Estimated by a model fitted to DFT

{"compound": "m-HfO2", "system": "Ag on Hf's site next to interstitial Cr", "method": "ML-predicted HSE06", "stabilization energy of the pair in Ag_Hf(-2) + Cr_i(+3) → Ag_Hf–Cr_i(+1) [eV]": 3}
{"compound": "wurtzite GaN", "system": "one Al atom in place of a host Ga atom adjacent to Mn at an interstitial site", "method": "estimated HSE06", "Fermi-level-dependent binding energy at the conduction band's bottom [eV]": 0.06}